Surrogate-model predictions

Formula	Functional	Remark	Work of separation W_sep [J m-2]
orthorhombic Ag3PSe4(110) covered by orthorhombic vanadium monoboride (111)	estimated r2SCAN+rVV10	this method failed a lab check: work of separation	1.77
L12 NbRh3(100) covered by tetragonal pentatantalum trisilicide (110)	estimated r2SCAN+rVV10	-	5.2
scheelite-type hafnium germanate (001) covered by cubic Laves phase YNi2(110)	estimated r2SCAN+rVV10	this method failed a lab check: work of separation	2.59
I4/mmm WSi2(001) on P4/mcc TaTe4(100)	estimated r2SCAN+rVV10	-	0.89
cubic Pd3Sn(100) covered by bcc sodium(110)	estimated r2SCAN+rVV10	-	1.76
cubic calcium telluride (100) covered by cubic MgAg(110)	estimated r2SCAN+rVV10	this method failed a lab check: work of separation	0.61
hexagonal La10Si8O3(10-10) covered by hexagonal LiPd(0001)	estimated r2SCAN+rVV10	-	2.77
bcc lithium(100) covered by orthorhombic SrNbO3(010)	estimated r2SCAN+rVV10	-	1.25
NaCl-type lithium hydride (100) covered by cubic titanium carbide (100)	estimated r2SCAN+rVV10	this method failed a lab check: work of separation	0.84
orthorhombic AlGaN2(010) [wurtzite (10-10)] covered by orthorhombic Nb2B3(010)	estimated r2SCAN+rVV10	this method failed a lab check: work of separation	2.86
cubic barium fluoride (110) covered by hexagonal niobium diboride (10-11)	estimated r2SCAN+rVV10	this method failed a lab check: work of separation	0.87
cubic niobium carbide (100) covered by orthorhombic dicobalt silicide (100)	estimated r2SCAN+rVV10	-	4.22
Fm-3m CaF2(110) on P21/c Sr2B2O5(001)	estimated r2SCAN+rVV10	-	1.59
cubic YMg(111) covered by α-Ti3AlC2(0001)	estimated r2SCAN+rVV10	-	2.84
hexagonal vanadium aluminum carbide (0001) covered by γ′-Cu3Al(021)	estimated r2SCAN+rVV10	-	4.25
ruthenium aluminide (110)–Ta-terminated tungsten carbide-type tantalum nitride (10−12) interface	estimated r2SCAN+rVV10	this method has passed no lab check, and failed one on pairs that react	4.17
body-centered tetragonal indium(101) covered by orthorhombic Ru5Si3(100)	estimated r2SCAN+rVV10	-	2.86
Fd-3m LaPt2(111) on Fm-3m Pd(100)	estimated r2SCAN+rVV10	-	3.95
rhombohedral Al6Ge5(10-11) covered by face-centered cubic silver(111)	estimated r2SCAN+rVV10	this method failed a lab check: work of separation	1.63
cubic vanadium nitride (100) covered by orthorhombic Ta5B6(010)	estimated r2SCAN+rVV10	-	2.56
orthorhombic Bi2TeO5(100) covered by L21 Co2FeSi(100)	estimated r2SCAN+rVV10	this method failed a lab check: work of separation	1.59
cubic scandium fluoride (110) covered by cubic ZrRh3(100)	estimated r2SCAN+rVV10	this method failed a lab check: work of separation	1.13
cubic aluminum phosphide (111)A covered by trigonal hafnium diselenide (0001)	estimated r2SCAN+rVV10	-	0.52
fluorite-type nickel disilicide (110) covered by D03 LaMg3(111)	estimated r2SCAN+rVV10	-	2.36
cubic hafnium nitride (100) covered by orthorhombic trinickel boride (001)	estimated r2SCAN+rVV10	-	3.29
RuAl(110) on MgF2(110) (rutile structure)	estimated r2SCAN+rVV10	this method failed a lab check: a work of adhesion's change between two substrates	0.62
orthorhombic Pd7Se4(010) covered by tetragonal TiGa3(112)	estimated r2SCAN+rVV10	-	2.63
Ru(0001) on ScPO4(100) (zircon structure)	estimated r2SCAN+rVV10	this method failed a lab check: a work of adhesion's change between two substrates	0.85
hexagonal indium nitride (10-10) covered by orthorhombic IrGe(101)	estimated r2SCAN+rVV10	this method failed a lab check: work of separation	2.12
spinel zinc rhodium oxide (110) covered by hcp erbium(0001)	estimated r2SCAN+rVV10	this method failed a lab check: work of separation	5.84
antiperovskite Ti3AlC(110) covered by tetragonal PdHg(101)	estimated r2SCAN+rVV10	-	3.41
cobalt(0001)–WSi-terminated pentatungsten trisilicide (110) interface	estimated r2SCAN+rVV10	this method has passed no lab check, and failed one on pairs that react	4.64